Estimates for ideal, clean interfaces

Task: estimate the ML-predicted r2SCAN+rVV10 result for LuRh₂(111) (Fd3̄m) grown on NaNO₃(0001) (R3̄c) (remark: this method failed a lab check: work of separation).
Answer: ideal work of separation (W_sep) 2.3 J/m2

Task: estimate the ML-predicted r2SCAN+rVV10 result for TiSe₂(0001) (P3̄m1) grown on Y₂BiO₂(101) (I4/mmm).
Answer: ideal work of separation (W_sep) 1 J/m2

Task: estimate the ML-predicted r2SCAN+rVV10 result for Ru(101̄0) (P6₃/mmc) grown on HfSi(210) (Pnma).
Answer: ideal work of separation (W_sep) 4.3 J/m2

Q: What does ML-predicted r2SCAN+rVV10 give for TbMg(111) (Pm3̄m) grown on TbHg(110) (Pm3̄m)?
A: The ideal work of separation (W_sep) is 1.9 J/m2.

Task: estimate the ML-predicted r2SCAN+rVV10 result for Rh₂P(100) (Fm3̄m) grown on PdAs₂(100) (Pa3̄).
Answer: ideal work of separation (W_sep) 3.4 J/m2

Task: estimate the ML-predicted r2SCAN+rVV10 result for CrN(100) (Fm3̄m) grown on AgIn₅Se₈(001) (P4̄2m).
Answer: ideal work of separation (W_sep) 0.8 J/m2

Q: What does ML-predicted r2SCAN+rVV10 give for ScAl₃(110) (Pm3̄m) grown on Ba₃V₂O₈(011̄2) (R3̄m) (remark: this method failed a lab check: work of separation)?
A: The ideal work of separation (W_sep) is 1.3 J/m2.

Task: estimate the ML-predicted r2SCAN+rVV10 result for FeCo(110) (Pm3̄m) grown on CoAl(110) (Pm3̄m).
Answer: ideal work of separation (W_sep) 5.1 J/m2

Q: What does ML-predicted r2SCAN+rVV10 give for Ni₃Si(110) (Pm3̄m) grown on LaBO₃(101) (Pnma) (remark: this method failed a lab check: work of separation)?
A: The ideal work of separation (W_sep) is 1.5 J/m2.

Q: What does ML-predicted r2SCAN+rVV10 give for PtSb(101̄0) (P6₃/mmc) grown on Ta₃Al₂C(110) (P4₁32)?
A: The ideal work of separation (W_sep) is 3 J/m2.

Task: estimate the ML-predicted r2SCAN+rVV10 result for TbZn(100) (Pm3̄m) grown on ZrGe(110) (Pnma).
Answer: ideal work of separation (W_sep) 2.6 J/m2

Q: What does ML-predicted r2SCAN+rVV10 give for Ba(110) on top of rock salt-type NaCl(110) (remark: this method failed a lab check: a work of adhesion's change between two substrates)?
A: The separation work is 0.5 J/m2.